Properties predicted by machine learning for materials that may not exist (not first-principles results)

- trigonal HgS [P3221], Ag-on-Hg substitution (Ag(Hg)): ML-r²SCAN+rVV10 with HSE06 band edges (remark: further charges may be stable) (0/−1) CTL above the VBM 0.71 eV
- rhombohedral MoSe2 [R3m], N-on-Se substitution (N(Se)): ML-r²SCAN+rVV10 with HSE06 band edges (remark: further charges may be stable) (0/−1) CTL above the VBM 0.19 eV
- cubic Ba2InSbO6 [Fm-3m], Si-on-Sb substitution (Si(Sb)): ML-r²SCAN with HSE06 band edges (remark: further charges may be stable) (0/−1) CTL above the VBM 1.32 eV
- HoOI [P21/c], interstitial I: ML-r²SCAN with HSE06 band edges (remark: further charges may be stable; 4f levels left out) (0/−1) CTL above the VBM 1.84 eV
- La3AlO6 [Cmc21], Y on Al's site: ML-HSE (remark: further charges may be stable) (0/−1) CTL above the VBM 5.18 eV
- triclinic Ba4Ti2Cu2Sb2Se7 [P1], vacancy on the Sb sublattice (V(Sb)): ML-r²SCAN+rVV10 with HSE06 band edges (remark: further charges may be stable) (0/−1) CTL above the VBM 0.80 eV
- tetragonal CaZrV2O8 [I-4m2], N-on-O substitution (N(O)): ML-DD-RSH-CAM (remark: further charges may be stable) (0/−1) CTL above the VBM 3.00 eV
- NaTlBeF4 [P21/m], Nb on Na's site: ML-HSE (remark: further charges may be stable) (0/−1) CTL above the VBM 4.99 eV
- cubic ordered ZnSe0.875S0.125 [F-43m], Li-on-Zn substitution (Li(Zn)): ML-HSE (remark: further charges may be stable) (0/−1) CTL above the VBM 0.08 eV
- Cs2GeTe2S [C2/m], Ge vacancy: ML-r²SCAN with HSE06 band edges (remark: further charges may be stable) (0/−1) CTL above the VBM 1.53 eV
- monoclinic MnV2S4 [C2/m], Ti-on-vanadium substitution (Ti(V)): ML-DD-RSH-CAM (remark: further charges may be stable) (0/−1) CTL above the VBM 1.29 eV
- MgCa7Te8 [F-43m], Li on Mg's site: ML-r²SCAN+rVV10 with HSE06 band edges (remark: further charges may be stable) (0/−1) CTL above the VBM 0.72 eV
- Y6Ge3S14 [P3], interstitial Ge: ML-r²SCAN+rVV10 with HSE06 band edges (remark: further charges may be stable) (0/−1) CTL above the VBM 1.55 eV
- orthorhombic Ba4PtTi2O10 [Cmce], N-on-O substitution (N(O)): ML-DD-RSH-CAM (remark: further charges may be stable) (0/−1) CTL above the VBM 2.70 eV
- orthorhombic GaVO4 [Cmcm], Fe-on-Ga substitution (Fe(Ga)): ML-DD-RSH-CAM (remark: further charges may be stable) (0/−1) CTL above the VBM 3.98 eV
- SrGa2O4 [P21/c], C on O's site: ML-HSE (remark: further charges may be stable) (0/−1) CTL above the VBM 3.70 eV
- monoclinic C14H15N3OS [P21], antisite H on the N sublattice (H(N)): ML-r²SCAN with HSE06 band edges (remark: further charges may be stable) (0/−1) CTL above the VBM 3.45 eV
- boron subarsenide (B6As), As self-interstitial (As(i)): ML-HSE (remark: further charges may be stable) (0/−1) CTL above the VBM 2.53 eV
- orthorhombic Mg2BiInSe5 [Cmc21], N-on-Se substitution (N(Se)): ML-HSE (remark: further charges may be stable) (0/−1) CTL above the VBM 0.13 eV
- monoclinic Cu9W3Se4S8 [P21/m], antisite W on the Cu sublattice (W(Cu)): ML-HSE (remark: further charges may be stable) (0/−1) CTL above the VBM 1.17 eV
- rhombohedral BeSi(BTe3)2 [R-3], vacancy on the Te sublattice (V(Te)): ML-HSE (remark: further charges may be stable) (0/−1) CTL above the VBM 0.83 eV
- tetragonal LiTlHgZnS4 [I-4], vacancy on the S sublattice (V(S)): ML-DD-RSH-CAM (remark: further charges may be stable) (0/−1) CTL above the VBM 2.27 eV
- LiNbO2 [P63/mmc], interstitial H: ML-HSE (remark: further charges may be stable) (0/−1) CTL above the VBM 1.96 eV
- monoclinic Ho2SiO5 [C2/c], Ho self-interstitial (Ho(i)): ML-HSE (remark: further charges may be stable; 4f levels left out) (0/−1) CTL above the VBM 6.04 eV